compound & symmetry & system & functional & remark & result \\
\hline
cubic ScMnCGa & F$\bar{4}$3m & - & ML-r2SCAN meta-GGA & - & K$_{0}$ 117 GPa \\
tetragonal SbInSnSe$_{4}$ & I$\bar{4}$ & (130) face & ML-r2SCAN+rVV10 & - & ionization potential (IP) 5.28 eV \\
amorphous Ta0.8Ho0.2O2.3 on GaN & - & - & ML-r2SCAN with hybrid band edges & a learned potential made the glass; this method failed a lab check; 4f levels left out & conduction band offset (Ta$_{0.8}$Ho$_{0.2}$O$_{2.3}$ minus GaN) 1.42 eV \\
junction between KNb$_{0.75}$Sb$_{0.25}$O$_{3}$ and AgTaO$_{3}$, strained to GdLuO$_{3}$ (001) & - & - & an ML model of a dielectric-dependent hybrid with spin–orbit coupling & this method failed a lab check & CBO (AgTaO$_{3}$ relative to KNb$_{0.75}$Sb$_{0.25}$O$_{3}$) 0.75 eV \\
orthorhombic CaTi$_{2}$O$_{5}$ & Cmcm & (100) face, from the bulk band edges & ML-r2SCAN meta-GGA & - & ionization potential (IP) 6.12 eV \\
orthorhombic Hf$_{3}$BN$_{2}$ & Cmcm & (100) face & ML-r2SCAN meta-GGA & - & specific surface energy 2.04 J m⁻² \\
monoclinic Cs$_{2}$In$_{2}$As$_{2}$O & C2/m & - & ML-r2SCAN+rVV10 & - & K$_{0}$ 30.6 GPa \\
tetragonal Zr$_{2}$MnPd & P4/mmm & - & ML-r2SCAN meta-GGA & - & shear elastic modulus 39.0 GPa \\
hexagonal Hf$_{3}$Al$_{3}$C$_{5}$ (0001)/tetragonal Pb$_{2}$ZrTiO$_{6}$ (110) [perovskite (100)] & - & - & ML-r2SCAN+rVV10 & this method failed a lab check & work of separation 2.57 J m⁻² \\
rhombohedral Mg$_{3}$V$_{2}$O$_{8}$ & R$\bar{3}$m & substitutional Si impurity at the vanadium site (Si$_{V}$) & ML-r2SCAN with HSE06 band edges & further charges may be stable & (−1/0) charge transition level above the VBM 1.50 eV \\
P-3m1 Sb2Te(0001) on Fm-3m CaS(100), fit 2 & - & - & ML-r2SCAN+rVV10 with HSE06 band edges & this method failed a lab check & n-type barrier height 2.17 eV \\
cubic Fr$_{2}$NaAs$_{3}$O$_{9}$ & P2$_{1}$3 & - & ML-r2SCAN meta-GGA & - & formation energy per atom -1.63 eV/atom \\
junction between NaNbO$_{3}$ and PbSn$_{0.75}$Ti$_{0.25}$O$_{3}$, strained to BaSnO$_{3}$ (001) & - & - & an ML model of a dielectric-dependent hybrid with spin–orbit coupling & this method failed a lab check & VBO (NaNbO$_{3}$ relative to PbSn$_{0.75}$Ti$_{0.25}$O$_{3}$) -0.29 eV \\
rhombohedral Ca$_{4}$Ti$_{4}$Nb$_{8}$AsN$_{23}$ & R3 & (0001) face & ML-r2SCAN meta-GGA & - & ionization potential (IP) 4.58 eV \\
rhombohedral ZnTiO$_{3}$ & R$\bar{3}$ & - & ML-r2SCAN+rVV10 & - & directionally averaged lattice thermal conductivity κ$_{l}$ at room temperature for a monoisotopic composition (Peierls–Boltzmann equation, r2SCAN) 6.4 W/(m·K) \\
Y4Mn7Ga3Ni4 & C2/m & - & ML-PBEsol with spin–orbit coupling & - & electron-phonon resistivity at 300 K 170 μΩ cm \\
monoclinic Na$_{2}$Bi(CO$_{3}$)(PO$_{4}$) & P2$_{1}$/m & - & ML-DD-r2SCANH with spin-orbit coupling & - & predicted energy band gap 6.36 eV \\
BiSbSe3 & Pnma & (100) surface & ML-r2SCAN+rVV10 & - & ionization potential (IP) 5.47 eV \\
orthorhombic Hf$_{2}$Te$_{11}$ & Amm2 & - & ML-HSE06 hybrid DFT & - & predicted energy band gap 0.00 eV \\
amorphous Sn78Te22 oxide & - & - & ML-r2SCAN+rVV10 & a learned potential made the glass & Young's modulus 103 GPa \\
bilayer CdBr2 (group 166) & - & - & ML-r2SCAN+rVV10 & this method failed a lab check & work of separation 0.185 J m⁻² \\
interface between Na (110) and YVO$_{4}$ (100) & - & - & ML-r2SCAN+rVV10 & this method failed a lab check & work of separation 0.76 J m⁻² \\
melt-quenched amorphous (Ta$_{2}$O$_{5}$)$_{0.43}$(SrO)$_{0.438}$(Y$_{2}$O$_{3}$)$_{0.078}$(Al$_{2}$O$_{3}$)$_{0.055}$ & - & - & ML-r2SCAN+rVV10 & a learned potential made the glass & mass density 6.58 g cm⁻³ \\
monoclinic Be$_{2}$V(PO$_{4}$)$_{2}$ & P2$_{1}$/c & - & ML-HSE06, on the structure from r2SCAN+U & - & electronic contribution to the dielectric constant 2.68 \\
orthorhombic MnSc$_{2}$WO$_{8}$ & Cmmm & - & ML-HSE06 hybrid DFT & - & electronic contribution to the dielectric constant 5.42 \\
monoclinic Zr$_{2}$Fe$_{12}$As$_{7}$ & Pm & (111) face & an ML model of the study of adsorption in HSE06 (starting from r2SCAN's structures) & - & adsorption energy E$_{ads}$ of S at the HSE06 level -2.15 eV \\
film of TcNb on ZrO$_{2}$ & - & - & ML-r2SCAN meta-GGA & a learned potential made the glass; this method failed a lab check & effective gate work function φ$_{m}$,eff 4.00 eV \\
amorphous Ta25Si12Te63 & - & - & ML-r2SCAN+rVV10 & a learned potential made the glass & mass density 6.68 g cm⁻³ \\
Fm-3m HfO2(111) on C2/c Y2SiO5(20-1) & - & - & ML-r2SCAN+rVV10 & this method failed a lab check & work of separation 1.58 J m⁻² \\
Li6WN4 & P63mc & neutral N vacancy, N-rich & ML-r2SCAN meta-GGA & - & formation enthalpy 4.21 eV \\
film of largely disordered NbTa on HfO$_{2}$, with 2 interfacial O atoms per nm² & - & - & ML-r2SCAN meta-GGA & a learned potential made the glass; this method failed a lab check & effective gate work function φ$_{m}$,eff 3.78 eV \\
IrTe$_{2}$–monolayer ZrSe$_{2}$ interface & - & - & ML-r2SCAN+rVV10 with HSE06 band edges & this method failed a lab check & n-type barrier height 0.26 eV \\